A fitted model's guesses for materials that may not exist (not first-principles results).

1. amorphous P22.1Sr11.4O66.6: ML-r2SCAN with HSE06's shift (remark: a learned potential made the glass; this method failed a lab check) predicted Tauc optical gap 7.1 eV
2. As2Se3 in P21/m, As and Se on each other's sites, charge: 0: ML-r2SCAN+rVV10 ΔE for site exchange of a nearby atom pair 1.1 eV
3. monolayer ZrS3 on a VS2 electrode: ML-r2SCAN+rVV10 with HSE06 band edges (remark: this method failed a lab check) E_c − E_F at the interface 0.9 eV
4. PbHf0.25Ti0.75O3/BaSnO3 heterojunction, (001) orientation, at the in-plane lattice constant of KTaO3: an ML model of a dielectric-dependent hybrid + SOC (remark: this method failed a lab check) VBO (first layer relative to the second layer) 1.5 eV